Estimated by a model fitted to DFT

| compound | method | remark | work of separation [J/m²] |
|---|---|---|---|
| tetragonal CdSiAs2(110)/SnSe(010) [Cmcm] | ML-predicted r²SCAN+rVV10 | - | 0.3 |
| F-43m InP(110) on Pnma LaScO3(001) | ML-predicted r²SCAN+rVV10 | - | 1.3 |
| hexagonal SrPd5(10-10)/cubic KCl(100) | ML-predicted r²SCAN+rVV10 | this method failed a lab check: work of separation | 0.5 |
| 1T'-MoTe2(001)/cubic InSb(110) | ML-predicted r²SCAN+rVV10 | this method failed a lab check: work of separation | 0.3 |